Machine-learning estimates for materials that may not exist:

Within ML-r²SCAN, K6ScSb3(101) (#71) is found to have an ionization energy of 2.46 eV. Within ML-r²SCAN, ZnAlTiN3(20-1) (#4) is found to have an ionization energy of 5.20 eV. The (001) surface of LiCrTiO4 (P4322) was studied in ML-r²SCAN, where its ionization energy equals 4.97 eV. PbAsO2Cl(110) (#19) was studied in ML-r²SCAN, where its ionization energy equals 6.43 eV. Within ML-r²SCAN, K3Bi2Br6F3(01-13) (#164) is found to have an ionization energy of 6.54 eV. Within ML-r2SCAN+rVV10, ordered Na0.125Li1.875O(110) (#216) is found to have an ionization energy of 4.14 eV. The (104) surface of Cs3Gd3Mo2S19 (P21/c) was studied in ML-r²SCAN, where its ionization energy equals 4.53 eV. Within ML-r²SCAN, LiScSn2N4(102) (#121) is found to have an ionization energy of 4.72 eV. RbMgGaO3(11-20) (#160) was studied in ML-r²SCAN, where its ionization energy equals 4.78 eV. The (010) surface of InAl3Sb4 (Pmn21) was studied in ML-r2SCAN+rVV10, where its ionization energy equals 4.94 eV. Within ML-PBEsol, KCaPO4(11-20) (#173) is found to have an ionization energy of 5.03 eV. HfGa2SnN4(102) (#121) was studied in ML-r²SCAN, where its ionization energy equals 4.53 eV. Within ML-r2SCAN+rVV10, the (100) surface of CH4CsN3 (Pnma) is found to have an ionization energy of 4.31 eV. Al4Ga2GeTe10(100) (#113) was studied in ML-r2SCAN+rVV10, where its ionization energy equals 5.16 eV. Ca3Al3N5(10-1) (#2) was studied in ML-r2SCAN+rVV10, where its ionization energy equals 3.29 eV. Within ML-r²SCAN, PbF2(101) (#62) is found to have an ionization energy of 6.99 eV. Al2Cr3In6F21(001) (#85) was studied in ML-r2SCAN+U, where its ionization energy equals 4.81 eV. The (111) surface of Mg3TiSi2Ru (Fm-3m) was studied in ML-r2SCAN+rVV10, where its ionization energy equals 3.51 eV. Within ML-r²SCAN, Mg2ZrO4(100) (#15) is found to have an ionization energy of 6.22 eV. NaYS2(0001) (#194) was studied in ML-r2SCAN+rVV10, where its ionization energy equals 3.36 eV. Cu2Ta4O11(010) (#40) was studied in ML-r²SCAN, where its ionization energy equals 6.11 eV. MgAu2S2(114) (#141) was studied in ML-r²SCAN, where its ionization energy equals 5.62 eV. Ba6Na6Si2O13(10-17) (#166) was studied in ML-r2SCAN+rVV10, where its ionization energy equals 2.81 eV. Within ML-r2SCAN+rVV10, ordered In0.25Ga0.75Sb(102) (#121) is found to have an ionization energy of 4.70 eV. Within ML-r2SCAN+rVV10, SnAl2S4(100) (#126) is found to have an ionization energy of 6.47 eV. Within ML-r²SCAN, MgMnWO4(103) (#74) is found to have an ionization energy of 3.88 eV. SrMgPd2O6(0001) (#162) was studied in ML-r²SCAN, where its ionization energy equals 3.13 eV. Within ML-r²SCAN, GaOH(102) (#92) is found to have an ionization energy of 6.52 eV. HfOF2(11-24) (#194) was studied in ML-r2SCAN+rVV10, where its ionization energy equals 8.18 eV. Within ML-r²SCAN, Nd2SeS2(100) (#62) (remark: 4f levels left out) is found to have an ionization energy of 6.00 eV. Within ML-r2SCAN+rVV10, Tb2TiCd6Pb3O14(010) (#36) (remark: 4f levels left out) is found to have an ionization energy of 5.50 eV. The (010) surface of Mg3WN4 (Pmn21) was studied in ML-r²SCAN, where its ionization energy equals 4.98 eV.